Rough figures, taken from calculations and perturbed at random.

When a film of TaRu on AlGaAs2(001) (remark: this method failed its lab check) is treated with approximate r²SCAN with HSE06 band edges, the p-type Schottky barrier is 0.8 eV.
In this work, the site energy when replacing gallium in the second atomic layer of In0.5Ga0.5P, with the main interface site taken as zero for B replacing Al, Ga or In at the interface of In0.5Al0.5P grown on (001) In0.5Ga0.5P (1.55×10¹⁴ per cm²) at the approximate r²SCAN level is about 0.01 eV.
What does approximate r²SCAN+rVV10 with HSE06 band edges give for the valence band lineup (GaAs measured from GeO2) of GaAs(110) on a tetragonal GeO2(110) substrate? 2.5 eV.
Property: Em in the (1 0 0) plane (upper bound); system: Ta_i migration in aluminium oxide (C2/m, θ-phase, net charge +5) (remark: r2SCAN's barrier changed by +0.77 eV from the smaller supercell to the larger, so it may not be converged in the cell's size; In r2SCAN a form with the displaced host atom further from the guest, or the host further rearranged, lies up to 0.3 eV below the lowest compact form; The r2SCAN search in 240 sites also met a path whose top is at only about 2.1 eV); approximate r²SCAN value: 2.6 eV.
In the case of the Sn-doped a-Mo0.33Si0.67/Si contact (sample 2, dopant on Si site 1 in plane 2, with 4 Si neighbors), the segregation energy E_seg from the bulk from approximate HSE06 (Ansatz, unrelaxed, k points: 2, spin orbit: False) is -0.04 eV.
As for Fe3Al(100) on a PbZrO3(001) substrate (remark: this method failed a lab check: a barrier's change between two metals on one substrate), the n-type Schottky barrier with approximate r²SCAN+rVV10 with HSE06 band edges comes out at about 0.5 eV.
